HfZrS4 (P2_1), Va_Hf
functional: ML-r2SCAN with HSE06 band edges
remark: further charges may be stable
acceptor ionization energy (0/-1): 0.86 eV

ReSeS3 (P2/c), H_i
functional: ML-HSE06
remark: further charges may be stable
acceptor ionization energy (0/-1): 0.90 eV

CdZnTe2 (R3m), Li_Cd
functional: ML-r2SCAN+rVV10 with HSE06 band edges
remark: further charges may be stable
acceptor ionization energy (0/-1): 0.05 eV

Ba2PaAs3 (P4_132), In_Pa
functional: ML-HSE06
remark: further charges may be stable
acceptor ionization energy (0/-1): 0.27 eV

Sc2W3O12 (Pbcn), N on O's site
functional: ML-r2SCAN with HSE06 band edges
remark: further charges may be stable
acceptor ionization energy (0/-1): 2.58 eV

GaPO4 (R-3), Va_Ga
functional: ML-r2SCAN with HSE06 band edges
remark: further charges may be stable
acceptor ionization energy (0/-1): 2.38 eV

cubic Dy2O3, Dy_i
functional: ML-HSE06
remark: further charges may be stable; 4f levels left out
acceptor ionization energy (0/-1): 5.30 eV

Ag2CdGeTe4 (I-4), Li_Cd
functional: ML-HSE06
remark: further charges may be stable
acceptor ionization energy (0/-1): 0.05 eV